Machine-learning estimates, not calculations

Fm-3m Au(100) on Pnnm CuSe2(010) was studied in ML-estimated r²SCAN+rVV10, where its W_sep equals 1.05 J m-2.
F-43m GaAs(100) on F-43m VFeSb(110) was studied in ML-estimated r²SCAN+rVV10, where its W_sep equals 2.33 J m-2.
Within ML-estimated r²SCAN+rVV10, a film of Be(0001) on NbSi2(0001) (remark: this method has passed no lab check, and failed one on pairs that react) is found to have a W_sep of 3.01 J m-2.
Within ML-estimated r²SCAN+rVV10, bcc Cr(100) on cubic CrN(100) (remark: this method failed a lab check: work of separation) is found to have a W_sep of 3.15 J m-2.
Within ML-estimated r²SCAN+rVV10, cubic NbC(100) on cubic Co2MnGa(100) is found to have a W_sep of 3.32 J m-2.
Within ML-estimated r²SCAN+rVV10, body-centered tetragonal In(101) on orthorhombic CoGe2(111) is found to have a W_sep of 1.51 J m-2.
monoclinic TaTe2(20-1) on cubic LaMg(111) was studied in ML-estimated r²SCAN+rVV10, where its W_sep equals 1.56 J m-2.
Within ML-estimated r²SCAN+rVV10, cubic ZrIr3(100) on tetragonal BaNb7O9(001) is found to have a W_sep of 2.03 J m-2.
hexagonal SrAgP(10-14) on tetragonal SrS2(112) was studied in ML-estimated r²SCAN+rVV10, where its W_sep equals 0.98 J m-2.
cubic ThN(100) on tetragonal Cu2ZnGeS4(001) was studied in ML-estimated r²SCAN+rVV10 (remark: this method failed a lab check: work of separation), where its W_sep equals 1.94 J m-2.
Within ML-estimated r²SCAN+rVV10, monoclinic Pd7Se2(001) on olivine-type Ca2GeO4(010) (remark: this method failed a lab check: work of separation) is found to have a W_sep of 1.22 J m-2.
Within ML-estimated r²SCAN+rVV10, P6/mmm ScB2(10-11) on P-3m1 Ti2O(0001) is found to have a W_sep of 3.78 J m-2.
Within ML-estimated r²SCAN+rVV10, Fm-3m Al(111) on R-3c InF3(11-20) (remark: this method failed a lab check: work of separation) is found to have a W_sep of 1.46 J m-2.
Within ML-estimated r²SCAN+rVV10, a film of Y(0001) on VC(001) (remark: this method has passed no lab check, and failed one on pairs that react) is found to have a W_sep of 2.86 J m-2.
Fd-3m LaRu2(100) on Pnma TiB(101) was studied in ML-estimated r²SCAN+rVV10, where its W_sep equals 4.28 J m-2.
cubic ScPt3(111) on orthorhombic TiGe2(010) was studied in ML-estimated r²SCAN+rVV10, where its W_sep equals 3.3 J m-2.
Within ML-estimated r²SCAN+rVV10, trigonal Ti3O(0001) on orthorhombic TlI(010) (remark: this method failed a lab check: work of separation) is found to have a W_sep of 1.42 J m-2.
a film of Pt3Sn(111) on rock salt-type TaN(001) was studied in ML-estimated r²SCAN+rVV10 (remark: this method has passed no lab check, and failed one on pairs that react), where its W_sep equals 3.07 J m-2.
Au(111) on MgO(110) (rock salt structure) was studied in ML-estimated r²SCAN+rVV10 (remark: this method failed a lab check: a work of adhesion's change between two substrates), where its W_sep equals 1.3 J m-2.
orthorhombic MgB7(001) on orthorhombic AlInN2(100) [wurtzite (11-20)] was studied in ML-estimated r²SCAN+rVV10, where its W_sep equals 3.2 J m-2.
a film of CoAl(110) on CaWO4(112) was studied in ML-estimated r²SCAN+rVV10 (remark: this method failed a lab check: a work of adhesion's change between two substrates), where its W_sep equals 0.78 J m-2.
Within ML-estimated r²SCAN+rVV10, orthorhombic Pt3Ge2(001) on rhombohedral SrSn2As2(0001) is found to have a W_sep of 0.8 J m-2.
Within ML-estimated r²SCAN+rVV10, tetragonal KN3(112) on cubic LiBr(100) is found to have a W_sep of 0.31 J m-2.
Within ML-estimated r²SCAN+rVV10, rhombohedral MoB2(10-14) on hexagonal Ta3AlC2(0001) is found to have a W_sep of 5.1 J m-2.
Within ML-estimated r²SCAN+rVV10, R-3m Bi3Se4(0001) on Pnnm CuSe2(001) is found to have a W_sep of 0.49 J m-2.
η′-Cu6Sn5(001) on cubic TbHg(100) was studied in ML-estimated r²SCAN+rVV10, where its W_sep equals 2.71 J m-2.
F-43m ScPdSb(110) on P63/mmc LiO(10-12) was studied in ML-estimated r²SCAN+rVV10, where its W_sep equals 3.64 J m-2.
Within ML-estimated r²SCAN+rVV10, Fm-3m VH2(110) on Fm-3m DyH2(110) is found to have a W_sep of 1.95 J m-2.
Within ML-estimated r²SCAN+rVV10, P63/mmc Co(10-10) on P-4m2 Si3Ge(110) [diamond structure (100)] (remark: this method failed a lab check: work of separation) is found to have a W_sep of 3.19 J m-2.
Within ML-estimated r²SCAN+rVV10, a film of V(110) on Ta3N5(110) (remark: this method failed its lab check) is found to have a W_sep of 3.8 J m-2.
Within ML-estimated r²SCAN+rVV10, orthorhombic PtGe(001) on tetragonal V3B2(100) is found to have a W_sep of 4.01 J m-2.
orthorhombic RuSb2(010) on tetragonal Bi2O2Se(112) was studied in ML-estimated r²SCAN+rVV10, where its W_sep equals 0.63 J m-2.